Output of a DFT surrogate for materials that may not exist:

SnZnO<sub>3</sub> [R-3, #148], barium atom occupying a tin lattice site by ML-r²SCAN with HSE06 band edges (remark: further charges may be stable) → transition level above valence band (+1/0) 0.97 eV
HgGa4P4Se [R3m], Ge on Ga's site by ML-r²SCAN with HSE06 band edges (remark: further charges may be stable) → transition level above valence band (+1/0) 1.54 eV
BaSi<sub>6</sub>H<sub>8</sub> [Imm2, #44], vacant hydrogen site by ML-DD-RSH-CAM (remark: further charges may be stable) → transition level above valence band (+1/0) 1.53 eV
GaGeO3 [R-3], Ga on Ge's site by ML-DD-RSH-CAM (remark: further charges may be stable) → transition level above valence band (+1/0) 1.07 eV
SnBa<sub>5</sub>Te<sub>6</sub> [C2/m, #12], fluorine atom occupying a tellurium lattice site by ML-r²SCAN+rVV10 with HSE06 band edges (remark: further charges may be stable) → transition level above valence band (+1/0) 2.07 eV
MoCa<sub>3</sub>N<sub>4</sub> [Pmn2<sub>1</sub>, #31], native molybdenum interstitial by ML-DFT-HSE06 (remark: further charges may be stable) → transition level above valence band (+1/0) 2.84 eV
Zn<sub>2</sub>GeSiN<sub>4</sub> [I-4, #82], aluminum atom occupying a zinc lattice site by ML-DFT-HSE06 (remark: further charges may be stable) → transition level above valence band (+1/0) 3.99 eV
La<sub>2</sub>CaO<sub>4</sub> [P2<sub>1</sub>/c, #14], chlorine atom occupying an oxygen lattice site by ML-r²SCAN with HSE06 band edges (remark: further charges may be stable) → transition level above valence band (+1/0) 4.67 eV
YAgO<sub>2</sub> [R-3m, #166], yttrium-on-silver antisite by ML-r²SCAN with HSE06 band edges (remark: further charges may be stable) → transition level above valence band (+1/0) 2.66 eV
Ba6Rh5O15 [R32], O vacancy by ML-DFT-HSE06 (remark: further charges may be stable) → transition level above valence band (+1/0) 0.78 eV
Zn<sub>5</sub>Mg<sub>2</sub>B<sub>4</sub>Se<sub>9</sub>S<sub>4</sub> [C2/m, #12], native boron interstitial by ML-r²SCAN with HSE06 band edges (remark: further charges may be stable) → transition level above valence band (+1/0) 1.46 eV
BaWO4 [I41/a], O vacancy by ML-r²SCAN with HSE06 band edges (remark: further charges may be stable) → transition level above valence band (+1/0) 3.28 eV
Ag<sub>3</sub>BO<sub>3</sub> [R-3c, #167], strontium atom occupying a silver lattice site by ML-r²SCAN with HSE06 band edges (remark: further charges may be stable) → transition level above valence band (+1/0) 2.07 eV
B<sub>2</sub>O<sub>3</sub> [P-42<sub>1</sub>c, #114], hydrogen interstitial defect by ML-r²SCAN with HSE06 band edges (remark: further charges may be stable) → transition level above valence band (+1/0) 5.37 eV
Ba2Hg3Sb4 [P21/c], Se on Sb's site by ML-r²SCAN+rVV10 with HSE06 band edges (remark: further charges may be stable) → transition level above valence band (+1/0) 0.35 eV
Al<sub>4</sub>BeS<sub>7</sub> [Pmn2<sub>1</sub>, #31], sulfur-on-aluminum antisite by ML-DFT-HSE06 (remark: further charges may be stable) → transition level above valence band (+1/0) 1.17 eV